Estimated by a model fitted to DFT

{"compound": "Ba₅Sb₄ (100)/BaSe (100) junction", "method": "estimated r²SCAN+rVV10", "separation work [J/m²]": 0.49}
{"compound": "HfN (100)/Ba₂TiO₄ (001) junction", "method": "estimated r²SCAN+rVV10", "remark": "this method failed a lab check: work of separation", "separation work [J/m²]": 1.18}
{"compound": "Bi₂Al₄O₉ (010)/PbTe (110) junction", "method": "estimated r²SCAN+rVV10", "separation work [J/m²]": 0.36}
{"compound": "AlGaN₂ (010) [wurtzite (10-10)]/ScVO₄ (100) junction", "method": "estimated r²SCAN+rVV10", "separation work [J/m²]": 0.75}
{"compound": "La (111) bonded to C-ended WC (0001)", "method": "estimated r²SCAN+rVV10", "remark": "this method has passed no lab check, and failed one on pairs that react", "ideal work of separation (W_sep) [J/m²]": 5.26}
{"compound": "LuRh₂ (110)/Cs (110) junction", "method": "estimated r²SCAN+rVV10", "separation work [J/m²]": 1.09}
{"compound": "Ga₂AsP (100) [zincblende (110)]/CaHCl (001) junction", "method": "estimated r²SCAN+rVV10", "separation work [J/m²]": 0.28}
{"compound": "Sr (0001)/PrH₂ (111) junction", "method": "estimated r²SCAN+rVV10", "separation work [J/m²]": 0.79}
{"compound": "V (110)/RhF₃ (101̄4) junction", "method": "estimated r²SCAN+rVV10", "remark": "this method failed a lab check: work of separation", "separation work [J/m²]": 5.72}
{"compound": "Fd-3m LaPt2(110) on Fm-3m K2Te(110)", "method": "estimated r²SCAN+rVV10", "remark": "this method failed a lab check: work of separation", "separation work [J/m²]": 0.85}
{"compound": "Ag₂F (101̄0)/BiO₂ (111) junction", "method": "estimated r²SCAN+rVV10", "remark": "this method failed a lab check: work of separation", "separation work [J/m²]": 1.18}
{"compound": "Cs (111)/Pa (110) junction", "method": "estimated r²SCAN+rVV10", "separation work [J/m²]": 0.63}
{"compound": "Ba₂BiSbO₆ (101̄1)/CsAgO (100) junction", "method": "estimated r²SCAN+rVV10", "separation work [J/m²]": 0.74}
{"compound": "MgWO₄ (010)/Rb₂O (100) junction", "method": "estimated r²SCAN+rVV10", "separation work [J/m²]": 0.41}
{"compound": "P4/mmm TiAl(110) on Fm-3m SrF2(110)", "method": "estimated r²SCAN+rVV10", "remark": "this method failed a lab check: work of separation", "separation work [J/m²]": 0.7}
{"compound": "YB₂ (101̄1)/NdHg (111) junction", "method": "estimated r²SCAN+rVV10", "separation work [J/m²]": 2.2}
{"compound": "P-6m2 WN(10-10) on Pnma SrZrO3(101)", "method": "estimated r²SCAN+rVV10", "remark": "this method failed a lab check: work of separation", "separation work [J/m²]": 1.77}
{"compound": "PtGe (011)/PaN (111) junction", "method": "estimated r²SCAN+rVV10", "separation work [J/m²]": 3.69}
{"compound": "NiFe₂O₄ (100) [spinel (110)]/CoCr₂O₄ (110) junction", "method": "estimated r²SCAN+rVV10", "separation work [J/m²]": 3.87}
{"compound": "monoclinic MoO₂ (010)/Ti₃Al (101̄0) junction", "method": "estimated r²SCAN+rVV10", "separation work [J/m²]": 4.24}
{"compound": "LuNiSb (100)/cubic GeTe (110) junction", "method": "estimated r²SCAN+rVV10", "separation work [J/m²]": 1.54}
{"compound": "MoB (001)/MgCl₂ (0001) junction", "method": "estimated r²SCAN+rVV10", "remark": "this method failed a lab check: work of separation", "separation work [J/m²]": 0.31}
{"compound": "PtSe₂ (0001)/GaPO₄ (0001) junction", "method": "estimated r²SCAN+rVV10", "remark": "this method failed a lab check: work of separation", "separation work [J/m²]": 0.32}
{"compound": "ZrSi₂ (021)/Tb (101̄1) junction", "method": "estimated r²SCAN+rVV10", "separation work [J/m²]": 3}
{"compound": "P2/c NiWO4(120) on F-43m ZnSe(110)", "method": "estimated r²SCAN+rVV10", "separation work [J/m²]": 0.43}
{"compound": "LaPd₃ (100)/SiO₂ (001) [I4̄2d] junction", "method": "estimated r²SCAN+rVV10", "remark": "this method failed a lab check: work of separation", "separation work [J/m²]": 2.49}
{"compound": "P4/mbm Hf3Ge2(110) on Pnma SrZnO2(100)", "method": "estimated r²SCAN+rVV10", "remark": "this method failed a lab check: work of separation", "separation work [J/m²]": 2.27}
{"compound": "CaBr₂ (110)/TmNiSb (110) junction", "method": "estimated r²SCAN+rVV10", "separation work [J/m²]": 0.74}
{"compound": "AuSn (101̄1)/cubic SrZrO₃ (110) junction", "method": "estimated r²SCAN+rVV10", "remark": "this method failed a lab check: work of separation", "separation work [J/m²]": 0.88}
{"compound": "Be (101̄0)/Cu (100) junction", "method": "estimated r²SCAN+rVV10", "separation work [J/m²]": 3.48}
{"compound": "I4/mcm TiSb2(110) on Im-3m Ta(110)", "method": "estimated r²SCAN+rVV10", "separation work [J/m²]": 3.41}
{"compound": "tetragonal MoO₂ (100)/TaTe₂ (201̄) junction", "method": "estimated r²SCAN+rVV10", "separation work [J/m²]": 0.35}